Estimates from a network trained on simulations for possibly hypothetical materials (not calculations).

Formula; Space group; Case; Functional; Remark; Result
TaAlSrO₅; #15; Cl-for-O substitution, in the growth that favours it most; ML-r2SCAN with HSE06 band edges; further charges may be stable; defect formation energy at mid-gap 0.36 eV
CuMoGe(2-1-11); #153; -; an ML model of the study of adsorption in HSE06 (starting from r2SCAN's structures); -; E_ads of CO (HSE06) -2.01 eV
In/Si₁₋ₓGeₓ (x = 0.40625) heterojunction (substrate: GaAs(001)); -; -; ML-HSE06+SOC; this method failed a lab check; conduction band offset of Si₀.₅₉₃₇₅Ge₀.₄₀₆₂₅ with respect to In -0.10 eV
Bi3IO8; Cmcm; -; ML-r2SCAN meta-GGA; -; electron effective mass 0.67 m0
NbFe5Os4Au2; I4/mmm; neutral Fe vacancy, Fe-rich; ML-r2SCAN meta-GGA; -; ΔEf 1.36 eV
Lu₄Gd₄O; #47; -; ML-r2SCAN, quasi-harmonic to first order; -; r2SCAN-calculated average linear thermal expansivity at T = 300 K 10.4 ×10⁻⁶ K⁻¹
BeCd₃Se₄; #215; at 300 K; ML-r2SCAN+rVV10; -; phonon thermal conductivity of the isotopically pure crystal 5.1 W m⁻¹ K⁻¹
Sb(0001) coating on TiO2-terminated SrTiO₃(001); -; -; ML-r2SCAN+rVV10; this method failed a lab check; work of separation (WoS) 0.42 J/m^2